ML estimates for known or invented materials (not calculations):

Calculations on amorphous 71SiO2·29ZrO2 with ML-r²SCAN with HSE06's shift (remark: a learned potential made the glass; this method failed a lab check) yield an estimated Tauc bandgap E_g of 5.89 eV.
With ML-G0W0 with spin-orbit coupling, we obtain for AlCs3In2Te6 (No. 140) an estimated band gap of 2.46 eV.
With ML-r2SCAN, we obtain for I2MgO6 (No. 4) an estimated band gap of 4.13 eV.
Calculations on GeHfP2S8 (No. 2) with ML-r2SCAN yield a r2SCAN electronic dielectric constant of 5.58.
Calculations on MoP2S4 (No. 187) with ML-r²SCAN+rVV10 yield an E_form of -0.45 eV per atom.
With ML-r2SCAN, we obtain for Au4CaRh8 (No. 139) a plasma frequency of 3.73 eV.
Calculations on interstitial As in AgGa3As2Te2 (P-4m2) with ML-r²SCAN+rVV10 with HSE06 band edges (remark: further charges may be stable) yield a (+/0) charge transition level above the VBM of 0.30 eV.
With ML-r²SCAN with HSE06 band edges, we obtain for a Tl contact on Ge(110) (remark: this method failed a lab check) an n-type Schottky barrier height of 0.66 eV.
Calculations on Al4CoRh (No. 71) with ML-r2SCAN yield a plasma frequency of 4.01 eV.
Calculations on NaSrB5O9 (P21) with ML-r2SCAN yield an effective mass of a hole (m*_h) of 13.7 m₀.
Calculations on the junction between In0.25Ga0.75As0.1875Sb0.8125 and In0.6875Al0.3125As on In0.9375Ga0.0625As(001) with ML-HSE06 + SOC (remark: this method failed a lab check) yield a conduction-band edge of In0.6875Al0.3125As above that of In0.25Ga0.75As0.1875Sb0.8125 of -0.24 eV.
Calculations on trigonal PtSe2(0001) on top of hexagonal Si3N4(10-10) with ML-r²SCAN+rVV10 (remark: this method failed a lab check) yield a work of separation of 0.65 J/m2.